Surrogate-model predictions

ML-DFT-HSE06 run on wurtzite GaN (space group P63mc), Lu on Ga's site next to interstitial Be finished: binding energy (positive if they attract) (Fermi level at mid-gap) = 0.36 eV
surrogate DFT-HSE06 run on tetragonal tin monoxide, pair made of the vanadium interstitial and carbon incorporated on the oxygen sublattice finished: binding energy (positive if they attract) (C_O(0) + vanadium_i(+3) → C_O–vanadium_i(+3)) = 0.87 eV
ML-estimated DFT-HSE06 run on wurtzite beryllium oxide, (N_i–In_Be) defect complex finished: binding energy (positive if they attract) (In_Be(0) + N_i(-3) → In_Be–N_i(-3)) = 1.54 eV
ML-estimated DFT-HSE06 run on indium phosphide (InP), (Sr_In–Mg_In) defect complex finished: binding energy (positive if they attract) (Fermi level at the valence band's top) = 0.44 eV
estimated DFT-HSE06 run on monoclinic gallium oxide, (Sr_Ga–N_O) defect complex finished: binding energy (positive if they attract) (Fermi level at the host's own trapped hole's level) = 0.82 eV
surrogate DFT-HSE06 run on zinc-blende boron arsenide, (F_i–Co_i) defect complex finished: binding energy (positive if they attract) (Co_i(+1) + F_i(-1) → Co_i–F_i(0)) = 0.91 eV
ML-estimated DFT-HSE06 run on gallium phosphide (GaP), (V_Ga–Ti_Ga) defect complex finished: binding energy (positive if they attract) (Ti_Ga(+1) + v_Ga(-1) → Ti_Ga–v_Ga(0)) = 0.69 eV
ML-DFT-HSE06 run on monoclinic hafnium oxide (space group P2_1/c), (Ni_i–As_O) defect complex finished: binding energy (positive if they attract) (As_O(+3) + Ni_i(+2) → As_O–Ni_i(+5)) = -0.42 eV
ML-predicted DFT-HSE06 run on 2H-MoS2 (space group P63/mmc), Nb on Mo's site next to W on Mo's site finished: binding energy (positive if they attract) (Nb_Mo(-1) + W_Mo(0) → Nb_Mo–W_Mo(-1)) = -0.13 eV
ML-DFT-HSE06 run on 4H-silicon carbide, (V_C–Sn_C) defect complex finished: binding energy (positive if they attract) (Sn_C(0) + v_C(0) → Sn_C–v_C(0)) = 2.41 eV
surrogate DFT-HSE06 run on h-boron nitride, (Mo_B–Ga_N) defect complex finished: binding energy (positive if they attract) (Ga_N(0) + Mo_B(0) → Ga_N–Mo_B(0)) = 3.61 eV
ML-DFT-HSE06 run on monoclinic ZrO2 (space group P21/c), Hf on Zr's site next to In on Zr's site finished: binding energy (positive if they attract) (between neutral defects) = -0.02 eV
surrogate DFT-HSE06 run on alpha-Al2O3 (space group R-3c), Hf on Al's site next to Te on O's site finished: binding energy (positive if they attract) (Fermi level at the valence band's top) = -0.93 eV
ML-predicted DFT-HSE06 run on cubic Sc2O3 (space group Ia-3), F on O's site next to interstitial Li finished: binding energy (positive if they attract) (F_O(+1) + Li_i(+1) → F_O–Li_i(+2)) = -0.24 eV
surrogate DFT-HSE06 run on zinc selenide (ZnSe), (Si_Zn–Cl_Se) defect complex finished: binding energy (positive if they attract) (Fermi level at the conduction band's bottom) = 0.67 eV
ML-estimated DFT-HSE06 run on ordered Hf0.5Zr0.5O2 (space group Pc), (La_Zr–C_Hf) defect complex, compositionally ordered alloy finished: binding energy (positive if they attract) (C_Hf(-4) + La_Zr(-1) → C_Hf–La_Zr(-5)) = 0.26 eV
surrogate DFT-HSE06 run on silicon (Si), (Pd_Si–Ag_Si) defect complex finished: binding energy (positive if they attract) (Ag_Si(0) + Pd_Si(+1) → Ag_Si–Pd_Si(+1)) = 1.55 eV
estimated DFT-HSE06 run on bixbyite indium oxide (space group Ia-3), (K_In–Ag_In) defect complex finished: binding energy (positive if they attract) (Fermi level at the conduction band's bottom) = -1.29 eV
ML-DFT-HSE06 run on germanium (Ge), (Ga_Ge–Cr_Ge) defect complex finished: binding energy (positive if they attract) (between neutral defects) = 0.1 eV
ML-DFT-HSE06 run on disilicon dinitride oxide (Si2N2O) (space group Cmc2_1), (Ga_Si–Cl_O) defect complex finished: binding energy (positive if they attract) (Fermi level at mid-gap) = 1.45 eV
ML-DFT-HSE06 run on zircon-type ZrSiO4, (N_O–Ag_Zr) defect complex finished: binding energy (positive if they attract) (Ag_Zr(-1) + N_O(+3) → Ag_Zr–N_O(+2)) = 4.32 eV
ML-DFT-HSE06 run on hexagonal lanthanum oxide (space group P-3m1), (V_O–Se_O) defect complex finished: binding energy (positive if they attract) (Se_O(-1) + v_O(-2) → Se_O–v_O(-3)) = 0.57 eV
surrogate DFT-HSE06 run on cubic diamond (carbon), (Mn_i–Fe_C) defect complex finished: binding energy (positive if they attract) (Fe_C(-1) + Mn_i(0) → Fe_C–Mn_i(-1)) = 3.07 eV
ML-predicted DFT-HSE06 run on rhombohedral LaAlO3 (space group R-3c), C on Al's site next to a vacancy of O finished: binding energy (positive if they attract) (Fermi level at mid-gap) = 0.93 eV